Hf3MnAl10Si2Ge2 (space group P63mc) by ML-r²SCAN => Ranganathan–Ostoja-Starzewski anisotropy index 0.09
Ca2Mg4B6O15 (space group P-1) by ML-r²SCAN+U => Ranganathan–Ostoja-Starzewski anisotropy index 1.1
HfInZn2Ga2 (space group P-3m1) by ML-r²SCAN => Ranganathan–Ostoja-Starzewski anisotropy index 0.4
ZnGa5Ni4Pt2 (space group Cmmm) by ML-r²SCAN => Ranganathan–Ostoja-Starzewski anisotropy index 1.1
Ba4Ag5Au2 (space group P2/m) by ML-r²SCAN => Ranganathan–Ostoja-Starzewski anisotropy index 0.3
ZnMo8O10 (space group I41) by ML-r²SCAN+U+rVV10 => Ranganathan–Ostoja-Starzewski anisotropy index 0.9
YV2Ga6Te2Au (space group P4/mmm) by ML-r²SCAN+rVV10 => Ranganathan–Ostoja-Starzewski anisotropy index 0.7
Ni9Co2Sb (space group P4/mmm) by ML-r²SCAN => Ranganathan–Ostoja-Starzewski anisotropy index 0.7